Values estimated by a neural network (not simulated directly)

ML-r²SCAN run on Sr3Zn3Co2Ni (No. 1) finished: quasi-static Q_LSPR (−ε1/ε2) at 633 nm = 0.3
ML-r²SCAN run on Zn7Au (No. 225) finished: quasi-static Q_LSPR (−ε1/ε2) at 633 nm = 3.7
ML-r²SCAN run on Sr4La2Si6Ni6Rh3 (No. 51) finished: quasi-static Q_LSPR (−ε1/ε2) at 633 nm = 0.1
ML-r²SCAN run on Mg4PtAg (No. 123) finished: quasi-static Q_LSPR (−ε1/ε2) at 633 nm = 0.8
ML-r²SCAN run on YCuBN (No. 129) finished: quasi-static Q_LSPR (−ε1/ε2) at 633 nm = 0.9
ML-r²SCAN run on SrRh2Al2 (No. 129) finished: quasi-static Q_LSPR (−ε1/ε2) at 633 nm = 0.3
ML-r²SCAN run on Ga5AgSn2Pd3 (Pmn21) finished: quasi-static Q_LSPR (−ε1/ε2) at 633 nm = 0.5
ML-r²SCAN run on NiPd4Al5 (No. 123) finished: quasi-static Q_LSPR (−ε1/ε2) at 633 nm = 1.8
ML-r²SCAN run on PtNi4Au (No. 216) finished: quasi-static Q_LSPR (−ε1/ε2) at 633 nm = 0.5
ML-r²SCAN run on MoZn2Al5 (No. 65) finished: quasi-static Q_LSPR (−ε1/ε2) at 633 nm = 0.0
ML-r²SCAN run on Sc5Cu8Pd2Ru2 (No. 10) finished: quasi-static Q_LSPR (−ε1/ε2) at 633 nm = 0.1
ML-r²SCAN run on MoCo4C (No. 216) finished: quasi-static Q_LSPR (−ε1/ε2) at 633 nm = 0.1